Output of a DFT surrogate:

We ran ML-r²SCAN on a-SiO<sub>2</sub>/a-HfO<sub>2</sub> (oxide layer: 50% Li + 50% U) (remark: a learned potential made the glass; this method failed a lab check; the HfO2 is largely crystalline) and found that its threshold shift is -0.594 V.

We ran ML-r²SCAN on a-SiO<sub>2</sub>/a-HfO<sub>2</sub> (oxide layer: 50% Y + 50% Zr) (remark: a learned potential made the glass; this method failed a lab check; the HfO2 is largely crystalline) and found that its threshold shift is -0.230 V.

When a-SiO<sub>2</sub>/a-HfO<sub>2</sub> (oxide layer: 75% Ra + 25% Te) is calculated with ML-r²SCAN (remark: a learned potential made the glass; this method failed a lab check; the HfO2 is largely crystalline), the threshold shift is -1.173 V.

When a-SiO<sub>2</sub>/a-HfO<sub>2</sub> (oxide layer: 75% Al + 25% Sr) is calculated with ML-r²SCAN (remark: a learned potential made the glass; this method failed a lab check; the HfO2 is largely crystalline), the threshold shift is -0.286 V.

We ran ML-r²SCAN on a-SiO<sub>2</sub>/a-HfO<sub>2</sub> (oxide layer: 75% Zr + 25% La) (remark: a learned potential made the glass; this method failed a lab check; the HfO2 is largely crystalline) and found that its threshold shift is -0.257 V.

When a-SiO<sub>2</sub>/a-HfO<sub>2</sub> (oxide layer: 50% C + 50% W) is calculated with ML-r²SCAN (remark: a learned potential made the glass; this method failed a lab check; the HfO2 is largely crystalline), the threshold shift is -0.342 V.

When a-SiO<sub>2</sub>/a-HfO<sub>2</sub> (oxide layer: 50% Mo + 50% W) is calculated with ML-r²SCAN (remark: a learned potential made the glass; this method failed a lab check; the HfO2 is largely crystalline), the threshold shift is -0.217 V.

When a-SiO<sub>2</sub>/a-HfO<sub>2</sub> (oxide layer: 75% Be + 25% Ce) is calculated with ML-r²SCAN (remark: a learned potential made the glass; this method failed a lab check; the HfO2 is largely crystalline), the threshold shift is -0.150 V.

When an amorphous SiO<sub>2</sub>/HfO<sub>2</sub> gate stack with NbO_x dipole layer is calculated with ML-r²SCAN (remark: a learned potential made the glass; this method failed a lab check; the HfO2 is largely crystalline), the threshold shift is -0.238 V.

When a-SiO<sub>2</sub>/a-HfO<sub>2</sub> (oxide layer: 50% Dy + 50% W) is calculated with ML-r²SCAN (remark: a learned potential made the glass; this method failed a lab check; the HfO2 is largely crystalline), the threshold shift is -0.214 V.

When a-SiO<sub>2</sub>/a-HfO<sub>2</sub> (oxide layer: 75% Ge + 25% Nb) is calculated with ML-r²SCAN (remark: a learned potential made the glass; this method failed a lab check; the HfO2 is largely crystalline), the threshold shift is -0.105 V.

We ran ML-r²SCAN on a-SiO<sub>2</sub>/a-HfO<sub>2</sub> (oxide layer: 75% Sn + 25% In) (remark: a learned potential made the glass; this method failed a lab check; the HfO2 is largely crystalline) and found that its threshold shift is -0.043 V.

We ran ML-r²SCAN on amorphous SiO2/HfO2 with an oxide layer of 75% Tc and 25% Rb (remark: a learned potential made the glass; this method failed a lab check; the HfO2 is largely crystalline) and found that its threshold shift is -0.853 V.

We ran ML-r²SCAN on a-SiO<sub>2</sub>/a-HfO<sub>2</sub> (oxide layer: 50% Pb + 50% Ti) (remark: a learned potential made the glass; this method failed a lab check; the HfO2 is largely crystalline) and found that its threshold shift is -0.487 V.

We ran ML-r²SCAN on a-SiO<sub>2</sub>/a-HfO<sub>2</sub> (oxide layer: 50% Cs + 50% Sn) (remark: a learned potential made the glass; this method failed a lab check; the HfO2 is largely crystalline) and found that its threshold shift is -1.172 V.

We ran ML-r²SCAN on a-SiO<sub>2</sub>/a-HfO<sub>2</sub> (oxide layer: 75% Tb + 25% Pr) (remark: a learned potential made the glass; this method failed a lab check; the HfO2 is largely crystalline) and found that its threshold shift is -0.470 V.

When an amorphous SiO<sub>2</sub>/HfO<sub>2</sub> gate stack with BiO_x dipole layer is calculated with ML-r²SCAN (remark: a learned potential made the glass; this method failed a lab check; the HfO2 is largely crystalline), the threshold shift is -0.719 V.

We ran ML-r²SCAN on a-SiO<sub>2</sub>/a-HfO<sub>2</sub> (oxide layer: 50% Ca + 50% V) (remark: a learned potential made the glass; this method failed a lab check; the HfO2 is largely crystalline) and found that its threshold shift is -0.462 V.

When a-SiO<sub>2</sub>/a-HfO<sub>2</sub> (oxide layer: 50% Mg + 50% Sr) is calculated with ML-r²SCAN (remark: a learned potential made the glass; this method failed a lab check; the HfO2 is largely crystalline), the threshold shift is -0.820 V.

When a-SiO<sub>2</sub>/a-HfO<sub>2</sub> (oxide layer: 75% Ta + 25% Gd) is calculated with ML-r²SCAN (remark: a learned potential made the glass; this method failed a lab check; the HfO2 is largely crystalline), the threshold shift is -0.173 V.

We ran ML-r²SCAN on a-SiO<sub>2</sub>/a-HfO<sub>2</sub> (oxide layer: 75% Te + 25% Lu) (remark: a learned potential made the glass; this method failed a lab check; the HfO2 is largely crystalline) and found that its threshold shift is -0.676 V.

We ran ML-r²SCAN on a-SiO<sub>2</sub>/a-HfO<sub>2</sub> (oxide layer: 50% Ge + 50% Yb) (remark: a learned potential made the glass; this method failed a lab check; the HfO2 is largely crystalline) and found that its threshold shift is -0.124 V.

We ran ML-r²SCAN on a-SiO<sub>2</sub>/a-HfO<sub>2</sub> (oxide layer: 50% Ge + 50% Y) (remark: a learned potential made the glass; this method failed a lab check; the HfO2 is largely crystalline) and found that its threshold shift is -0.190 V.

We ran ML-r²SCAN on a-SiO<sub>2</sub>/a-HfO<sub>2</sub> (oxide layer: 50% Gd + 50% Zr) (remark: a learned potential made the glass; this method failed a lab check; the HfO2 is largely crystalline) and found that its threshold shift is -0.257 V.